Surrogate-model predictions

lanthanum monotelluride (100) (Fm3̄m) grown on tin disulfide (0001) (P3̄m1) by estimated r2SCAN+rVV10 (remark: this method failed a lab check: work of separation) -> work of separation (WoS) 1.6 J m-2
P63/mmc Zr(10-10) on P2/c ZnWO4(010) by estimated r2SCAN+rVV10 (remark: this method failed a lab check: work of separation) -> work of separation (WoS) 2.54 J m-2
Y₃Ge₅(010) (Fdd2) grown on Gd₂BiO₂(101) (I4/mmm) by estimated r2SCAN+rVV10 -> work of separation (WoS) 1.4 J m-2
niobium nitride (100) (Fm3̄m) grown on Cu₂CdSiTe₄(103) (I4̄2m) by estimated r2SCAN+rVV10 (remark: this method failed a lab check: work of separation) -> work of separation (WoS) 1.02 J m-2
CoGa₃(100) (P4₂/mnm) grown on titanium carbide (100) (Fm3̄m) by estimated r2SCAN+rVV10 -> work of separation (WoS) 2.37 J m-2
Ag₂SiS₃(101̄) (P2₁/c) grown on As₂SO₆(001) (P2₁2₁2) by estimated r2SCAN+rVV10 -> work of separation (WoS) 0.18 J m-2
P63/mmc Ti3Al(0001) on Fm-3m Th(100) by estimated r2SCAN+rVV10 -> work of separation (WoS) 2.84 J m-2
Au(001) on HfSi(111) (FeB structure) by estimated r2SCAN+rVV10 (remark: this method has passed no lab check, and failed one on pairs that react) -> interfacial cleavage energy 2.95 J m-2
lead selenide (100) (Fm3̄m) grown on rubidium bromide (100) (Fm3̄m) by estimated r2SCAN+rVV10 -> work of separation (WoS) 0.24 J m-2
strontium indate (001) (Pnma) grown on lanthanum oxyorthosilicate (100) (P2₁/c) by estimated r2SCAN+rVV10 -> work of separation (WoS) 1.27 J m-2
R-3m PtCoO2(11-20) on P3121 BiPO4(10-10) by estimated r2SCAN+rVV10 (remark: this method failed a lab check: work of separation) -> work of separation (WoS) 1.06 J m-2
F-43m HfPdSn(100) on R-3m KLaO2(0001) by estimated r2SCAN+rVV10 -> work of separation (WoS) 0.52 J m-2